Estimates from a network trained on simulations for real and hypothetical materials:

Q: What does ML-r2SCAN give for SrZn₂Cu₉As₂ in R3̄m, rhombohedral?
A: The E_form is -0.1 eV atom⁻¹.

Q: What does ML-r²SCAN+rVV10 give for LaAgSe₂ in P3̄m1, trigonal?
A: The E_form is -1.4 eV atom⁻¹.